Machine-learning estimates, not calculations

estimated r2SCAN+rVV10 gives a ScS (100) (Fm-3m)/LaRh2 (110) (Fd-3m) junction an interface separation energy of 2.39 J/m².
estimated r2SCAN+rVV10 gives a VIr3 (110) (Pm-3m)/AlNbO4 (20-1) (C2/m) junction (remark: this method failed a lab check: work of separation) an interface separation energy of 1.06 J/m².
estimated r2SCAN+rVV10 predicts that I41/amd WB(001) on Pm-3m TbMg(110) has an interface separation energy of 3.18 J/m².
estimated r2SCAN+rVV10 gives a PtSn2 (110) (Fm-3m)/Cu (100) (Fm-3m) junction an interface separation energy of 2.32 J/m².
estimated r2SCAN+rVV10 gives a BaNbO3 (111) (Pm-3m)/Rb2PtCl6 (111) (Fm-3m) junction (remark: this method failed a lab check: work of separation) an interface separation energy of 1.66 J/m².
estimated r2SCAN+rVV10 gives Pm-3m Sr3SnO(100) on Fm-3m Cu(111) an interface separation energy of 1.72 J/m².
estimated r2SCAN+rVV10 gives P63/mmc Ti3Al(0001) on P63/mmc MgMoN2(0001) (remark: this method failed a lab check: work of separation) an interface separation energy of 2.19 J/m².
estimated r2SCAN+rVV10 gives Fm-3m Rh(100) on C2/c Y2GeO5(20-1) (remark: this method failed a lab check: work of separation) an interface separation energy of 1.51 J/m².
estimated r2SCAN+rVV10 predicts that an YSi (111) (Cmcm)/Ag5SbS4 (110) (Cmc2_1) junction (remark: this method failed a lab check: work of separation) has an interface separation energy of 1.53 J/m².
estimated r2SCAN+rVV10 predicts that a MoO2 (001) (P4_2/mnm)/Nb3Se4 (10-10) (P6_3/m) junction has an interface separation energy of 1.57 J/m².
estimated r2SCAN+rVV10 predicts that an YB4 (110) (P4/mbm)/MoO2 (100) (P4_2/mnm) junction has an interface separation energy of 2.67 J/m².
estimated r2SCAN+rVV10 predicts that Fm-3m NbN(100) on P63/mcm Hf5Ge3(10-10) has an interface separation energy of 3.37 J/m².
estimated r2SCAN+rVV10 gives a SnO2 (101) (P4_2/mnm)/Al4CO4 (010) (Cmc2_1) junction an interface separation energy of 2.23 J/m².
estimated r2SCAN+rVV10 predicts that I4/mmm TiAl3(101) on R-3c Ga2O3(01-12) (remark: this method failed a lab check: work of separation) has an interface separation energy of 2.77 J/m².
estimated r2SCAN+rVV10 predicts that a Fe2B (001) (I4/mcm)/BaSnF6 (10-10) (R-3) junction (remark: this method failed a lab check: work of separation) has an interface separation energy of 0.85 J/m².
estimated r2SCAN+rVV10 gives a ZrH2 (101) (I4/mmm)/BaTiO3 (100) (P4mm) junction (remark: this method failed a lab check: work of separation) an interface separation energy of 1.71 J/m².
estimated r2SCAN+rVV10 gives a TaTe2 (20-1) (C2/m)/Ir (100) (Fm-3m) junction an interface separation energy of 1.84 J/m².
estimated r2SCAN+rVV10 gives a SnTe (110) (Fm-3m)/HfGeO4 (112) (I4_1/a) junction an interface separation energy of 0.72 J/m².
estimated r2SCAN+rVV10 gives a Fe3Al2Si4 (010) (Cmcm)/InBi (102) (P4/nmm) junction an interface separation energy of 1.75 J/m².
estimated r2SCAN+rVV10 gives P63mc Ru7B3(10-10) on P63/mmc Tb(10-10) an interface separation energy of 4.59 J/m².
estimated r2SCAN+rVV10 predicts that Re (0001) on Sn-terminated SrSnO3 (010) (remark: this method failed a lab check: a work of adhesion's change between two substrates) has a work of interfacial separation per unit area of 2.36 J/m².
estimated r2SCAN+rVV10 predicts that Rh (001) on KCl (110) (remark: this method failed a lab check: a work of adhesion's change between two substrates) has a work of interfacial separation per unit area of 0.7 J/m².
estimated r2SCAN+rVV10 predicts that a Pt (100) (Fm-3m)/Ba3SnO (110) (Pm-3m) junction has an interface separation energy of 2.19 J/m².
estimated r2SCAN+rVV10 predicts that Bi(0001) on WSi2(101) (molybdenum disilicide structure) (remark: this method has passed no lab check, and failed one on pairs that react) has a work of interfacial separation per unit area of 1 J/m².
estimated r2SCAN+rVV10 predicts that a Cu3Al (001) (Pmmn)/Ga2Te5 (100) (I4/m) junction (remark: this method failed a lab check: work of separation) has an interface separation energy of 0.95 J/m².
estimated r2SCAN+rVV10 predicts that a NdPt2 (110) (Fd-3m)/AlN (11-20) (P6_3mc) junction (remark: this method failed a lab check: work of separation) has an interface separation energy of 2.09 J/m².
estimated r2SCAN+rVV10 predicts that a TaB2 (10-11) (P6/mmm)/V (100) (Im-3m) junction has an interface separation energy of 4.48 J/m².
estimated r2SCAN+rVV10 predicts that an YVO4 (110) (I4_1/amd)/Tl2O (0001) (R-3m) junction has an interface separation energy of 0.35 J/m².
estimated r2SCAN+rVV10 predicts that a NiSi (011) (Pnma)/HfO2 (001) (Pbca) junction (remark: this method failed a lab check: work of separation) has an interface separation energy of 1.52 J/m².
estimated r2SCAN+rVV10 gives a Hf5Al3N (10-10) (P6_3/mcm)/Zr (0001) (P6_3/mmc) junction an interface separation energy of 3.43 J/m².
estimated r2SCAN+rVV10 predicts that a Ti2GaC (0001) (P6_3/mmc)/TiSi2 (001) (Fddd) junction has an interface separation energy of 4.31 J/m².
estimated r2SCAN+rVV10 gives a GaN (10-10) (P6_3mc)/InAs (100) (F-43m) junction an interface separation energy of 1.04 J/m².